Machine-learning estimates, not calculations

surrogate r2SCAN+rVV10 run on film of tetragonal CuAu(110) on tetragonal Cu₂CdSnS₄(103) (remark: this method failed a lab check: work of separation) finished: interfacial work of separation = 1.21 J/m^2
surrogate r2SCAN+rVV10 run on P4/mbm KAlF4(001) on I4/mmm Na4OI2(001) finished: interfacial work of separation = 0.13 J/m^2
surrogate r2SCAN+rVV10 run on film of rhombohedral Al₄C₃(0001) on trigonal BaZnO₂(0001) finished: interfacial work of separation = 1.23 J/m^2
surrogate r2SCAN+rVV10 run on P63/mmc WSe2(0001) on R-3m Bi2Te2Se(0001) finished: interfacial work of separation = 0.27 J/m^2
surrogate r2SCAN+rVV10 run on film of orthorhombic PtGe(001) on cubic YMg(100) finished: interfacial work of separation = 3.46 J/m^2
surrogate r2SCAN+rVV10 run on film of rhombohedral HgIn(101̄4) on face-centered cubic Au(111) finished: interfacial work of separation = 1.77 J/m^2
surrogate r2SCAN+rVV10 run on I4/m Ti5Se4(100) on P21/m Nb2Se3(10-1) finished: interfacial work of separation = 0.78 J/m^2
surrogate r2SCAN+rVV10 run on P63mc Ru7B3(10-10) on Fm-3m Pt(111) finished: interfacial work of separation = 4.23 J/m^2
surrogate r2SCAN+rVV10 run on Cmcm ScGe(001) on Fm-3m NaCl(100) (remark: this method failed a lab check: work of separation) finished: interfacial work of separation = 0.37 J/m^2
surrogate r2SCAN+rVV10 run on film of hexagonal MoC(101̄0) on rhombohedral La₄Ti₃O₁₂(0001) (remark: this method failed a lab check: work of separation) finished: interfacial work of separation = 0.75 J/m^2
surrogate r2SCAN+rVV10 run on film of 3C-Ag(100) on hexagonal K₃P(101̄0) (remark: this method failed a lab check: work of separation) finished: interfacial work of separation = 0.48 J/m^2
surrogate r2SCAN+rVV10 run on film of TiSi₂(010) [Fddd] on NaCl-type TbAs(100) finished: interfacial work of separation = 1.36 J/m^2
surrogate r2SCAN+rVV10 run on P63/mmc Pt2B(0001) on Pmmn Cu3Al(001) finished: interfacial work of separation = 3.79 J/m^2
surrogate r2SCAN+rVV10 run on Fm-3m Cu(110) on P6/mmm ThIr5(10-10) finished: interfacial work of separation = 3.84 J/m^2
surrogate r2SCAN+rVV10 run on film of cubic SnTe(100) on tetragonal PrOI(001) finished: interfacial work of separation = 0.23 J/m^2
surrogate r2SCAN+rVV10 run on film of hexagonal AuSn(101̄0) on cubic Cu₃Au(100) finished: interfacial work of separation = 2.18 J/m^2
surrogate r2SCAN+rVV10 run on I-4 Ti3Ge(110) on R-3c LaAlO3(10-14) (remark: this method failed a lab check: work of separation) finished: interfacial work of separation = 1.73 J/m^2
surrogate r2SCAN+rVV10 run on film of hexagonal ScTe(101̄0) on tetragonal Pt₂Si(101) finished: interfacial work of separation = 1.38 J/m^2
surrogate r2SCAN+rVV10 run on film of orthorhombic Mo₂C(010) on orthorhombic AlInN₂(010) [wurtzite (10-10)] (remark: this method failed a lab check: work of separation) finished: interfacial work of separation = 3.23 J/m^2
surrogate r2SCAN+rVV10 run on P63/mmc Re(10-11) on I4/mcm Ta5Ge3(110) finished: interfacial work of separation = 5.59 J/m^2
surrogate r2SCAN+rVV10 run on film of cubic CoSi₂(111) on cubic V₃Si(111) finished: interfacial work of separation = 5.05 J/m^2
surrogate r2SCAN+rVV10 run on film of hexagonal ZrNi₃(101̄0) on antifluorite Na₂Te(111) (remark: this method failed a lab check: work of separation) finished: interfacial work of separation = 1.1 J/m^2
surrogate r2SCAN+rVV10 run on film of cubic ZrRu(110) on orthorhombic Ru₅Si₃(010) finished: interfacial work of separation = 4.26 J/m^2
surrogate r2SCAN+rVV10 run on Pm-3m NbRh3(110) on P63/mmc Hf(10-11) finished: interfacial work of separation = 5.39 J/m^2